Q: What does ML-r2SCAN+U give for monoclinic ZnAu₂F₈ in P2₁/c, No. 14 (300 K)?
A: The κL (isotopically pure) is 1.41 W/mK.

Task: estimate the ML-r²SCAN result for hexagonal La₃AuGeS₇ in P6₃, No. 173.
Answer: average LTC at 300 K excluding isotope scattering, from r2SCAN Boltzmann transport calculations 2.24 W/mK

Task: estimate the ML-r²SCAN result for MgMnO3·2H2O in P21/c (at 300 K).
Answer: κL (isotopically pure) 10.2 W/mK

Q: What does ML-r²SCAN give for Ba2InGaSe5 in Imma (at 300 K)?
A: The κL (isotopically pure) is 0.78 W/mK.

Task: estimate the ML-r2SCAN+U result for tetragonal SrMnSi₂O₆ in I4/m, No. 87 (300 K).
Answer: κL (isotopically pure) 2.64 W/mK

Q: What does ML-r²SCAN give for tI16-B₂CO (temperature: 300)?
A: The average LTC at 300 K excluding isotope scattering, from r2SCAN Boltzmann transport calculations is 141 W/mK.

Task: estimate the ML-r²SCAN result for tetragonal VFeCu₄WO₉ in P4₂/mnm, No. 136 (300 K).
Answer: κL (isotopically pure) 2.43 W/mK

Task: estimate the ML-r2SCAN+D4 result for rhombohedral SnSiAs in R3̄m, No. 166 (temperature: 300).
Answer: average LTC at 300 K excluding isotope scattering, from r2SCAN Boltzmann transport calculations 26.3 W/mK

Q: What does ML-r²SCAN give for Gd2BeO4 in P21/c (temperature: 300)?
A: The average LTC at 300 K excluding isotope scattering, from r2SCAN Boltzmann transport calculations is 2.84 W/mK.

Q: What does ML-r²SCAN give for monoclinic CaTa₂O₃(AsO₄)₂ in C2/c, No. 15 (300 K)?
A: The κL (isotopically pure) is 3.3 W/mK.

Q: What does ML-r²SCAN give for orthorhombic RaIn₄Se₇ in Pmn2₁, No. 31 (300 K)?
A: The κL (isotopically pure) is 0.39 W/mK.

Task: estimate the ML-r²SCAN result for tetragonal Be₅S₃Se₂ in I4̄m2, No. 119 (300 K).
Answer: κL (isotopically pure) 73 W/mK

Task: estimate the ML-r2SCAN+rVV10 result for KInTe2 in I4/mcm (at 300 K).
Answer: κL (isotopically pure) 1.65 W/mK

Task: estimate the ML-r2SCAN+rVV10 result for Zn4Te3S in I-42m (temperature: 300).
Answer: average LTC at 300 K excluding isotope scattering, from r2SCAN Boltzmann transport calculations 11.6 W/mK

Task: estimate the ML-r2SCAN+U+rVV10 result for InAuF6 in P-1 (at 300 K).
Answer: κL (isotopically pure) 3.4 W/mK

Task: estimate the ML-r2SCAN+rVV10 result for orthorhombic MgOsSe₄ in Pna2₁, No. 33 (temperature: 300).
Answer: average LTC at 300 K excluding isotope scattering, from r2SCAN Boltzmann transport calculations 6.4 W/mK